Learned estimates of DFT results (not simulated directly)

- melt-quenched amorphous Sb-Te-S-Se (14 at.% Te, 13 at.% S and 6 at.% Se, balance Sb): ML-r2SCAN with HSE06's shift (remark: a learned potential made the glass; this method failed a lab check) estimated Tauc gap 0.4 eV
- melt-quenched amorphous Te-Li-S (37 at.% Li and 19 at.% S, balance Te): ML-r2SCAN with HSE06's shift (remark: a learned potential made the glass; this method failed a lab check) estimated Tauc gap 1.3 eV
- melt-quenched amorphous SiAlBON (26.8 at.% Si, 10.3 at.% Al, 4.1 at.% B, 25.9 at.% O and 32.9 at.% N): ML-r2SCAN with HSE06's shift (remark: a learned potential made the glass; this method failed a lab check) estimated Tauc gap 5.0 eV
- melt-quenched amorphous calcium aluminum silicon oxide (Al/(Ca+Al+Si) = 0.32, Si/(Ca+Al+Si) = 0.17): ML-r2SCAN with HSE06's shift (remark: a learned potential made the glass; this method failed a lab check) estimated Tauc gap 5.6 eV
- melt-quenched amorphous SiAlCaZrON (30.1 at.% Si, 5.9 at.% Al, 2 at.% Ca, 1.6 at.% Zr, 32.6 at.% O and 27.8 at.% N): ML-r2SCAN with HSE06's shift (remark: a learned potential made the glass; this method failed a lab check) estimated Tauc gap 4.2 eV
- melt-quenched amorphous aluminum germanium sodium titanium oxide (Ge/(Al+Ge+Na+Ti) = 0.33, Na/(Al+Ge+Na+Ti) = 0.13, Ti/(Al+Ge+Na+Ti) = 0.09): ML-r2SCAN with HSE06's shift (remark: a learned potential made the glass; this method failed a lab check) estimated Tauc gap 4.7 eV
- amorphous Sb16Te67Se17: ML-r2SCAN with HSE06's shift (remark: a learned potential made the glass; this method failed a lab check) estimated Tauc gap 0.6 eV
- melt-quenched amorphous AlSiHfON (13.2 at.% Al, 12.4 at.% Si, 12.1 at.% Hf, 49.2 at.% O and 13.1 at.% N): ML-r2SCAN with HSE06's shift (remark: a learned potential made the glass; this method failed a lab check) estimated Tauc gap 4.6 eV
- melt-quenched amorphous SiAlYZrON (19.6 at.% Si, 9.4 at.% Al, 5.3 at.% Y, 3.4 at.% Zr, 51.1 at.% O and 11.2 at.% N): ML-r2SCAN with HSE06's shift (remark: a learned potential made the glass; this method failed a lab check) estimated Tauc gap 4.7 eV
- melt-quenched amorphous Se-Si-Ti (33 at.% Si and 28 at.% Ti, balance Se): ML-r2SCAN with HSE06's shift (remark: a learned potential made the glass; this method failed a lab check) estimated Tauc gap 1.8 eV
- amorphous Ti38Nb32Zr30 oxide: ML-r2SCAN with HSE06's shift (remark: a learned potential made the glass; this method failed a lab check) estimated Tauc gap 4.2 eV
- amorphous Zn35Ti30Zr22Bi13 oxide: ML-r2SCAN with HSE06's shift (remark: a learned potential made the glass; this method failed a lab check) estimated Tauc gap 4.0 eV